Estimated by a model fitted to DFT

{"compound": "Th(110)/t-HfO₂(100) interface", "method": "ML-estimated r2SCAN+rVV10", "remark": "this method failed a lab check: work of separation", "interface separation energy [J m⁻²]": 2.4}